Predictions of a model fitted to DFT (not calculations):

1. La2Co2Rh3B4 (Fmmm): ML-r²SCAN least unscreened plasma energy over polarisations 2.29 eV
2. Sr2ZnInTe5 (P2_12_12_1, #19): ML-r²SCAN+rVV10 hydrostatic bulk modulus 33 GPa
3. RuMn2 (P6_3/mmc, #194): ML-r²SCAN lead of parallel spins over the best other order -210 meV per magnetic atom
4. ordered In1.5Ga1.5Pd (Cmcm, #63): ML-r²SCAN absorption of a small sphere in water (700 to 1350 nm) 2.96 μm²/μm³
5. RuRh2NGa4 (R-3m): ML-r²SCAN width of hyperbolic range 0.000 eV
6. TiB2 (10-12) (P6/mmm) grown on Hf5Si3 (0001) (P6_3/mcm): ML-r²SCAN+rVV10 shortest distance across 2.23 Å
7. Zn3Mg2In9 (Immm, #71): ML-r²SCAN absorption of a small sphere in water (700 to 1350 nm) 1.28 μm²/μm³
8. W2SeS3 (P-6m2), at 300 K: ML-r²SCAN+rVV10 lattice thermal diffusivity 48 mm²/s
9. Zr5Pt3O (P6_3/mcm, #193): ML-r²SCAN states at the Fermi level 0.73 per eV per atom
10. SrRuIrGa2 (P4/nmm): ML-r²SCAN resistivity times mean free path along best axis 12.6 ×10⁻¹⁶ Ω m²
11. In0.5Ga0.5As0.4375Sb0.5625/In0.1875Ga0.8125Sb on InAs(001): ML-HSE06 + SOC predicted second layer's gap 0.436 eV
12. Li3TlZn2Ge2S8 (C2221), at 300 K: ML-r²SCAN isochoric heat capacity 1.73 MJ/(m³ K)